Rough figures, taken from calculations and perturbed at random

monoclinic HfO2 (P21/c), Ca on Hf's site next to Zr on Hf's site by approximate HSE06 (remark: the host may rearrange around Ca_Hf–Zr_Hf(0); the host may rearrange around Ca_Hf(0)) -> binding energy E_b for neutral defects (positive if bound) -0.32 eV
wurtzite gallium(III) nitride, substitutional P on the N site adjacent to substitutional As on the N site (PN–AsN) by approximate HSE06 -> binding energy E_b for Fermi level in the middle of the gap (positive if bound) -0.28 eV
α-aluminium oxide, substitutional Zr on the Al site adjacent to substitutional Y on the Al site (ZrAl–YAl) by approximate HSE06 (remark: some electrons of Y_Al–Zr_Al(-3) may be the host's own) -> binding energy E_b for Y_Al^× + Zr_Al′ + 2 e⁻ ⇌ (Y_Al–Zr_Al)′′′ (positive if bound) 0.63 eV
B4 zinc(II) oxide, Zn self-interstitial adjacent to substitutional Cu on the Zn site (Zn_i–Cu_Zn) by approximate HSE06 -> binding energy E_b for neutral defects (positive if bound) 2.43 eV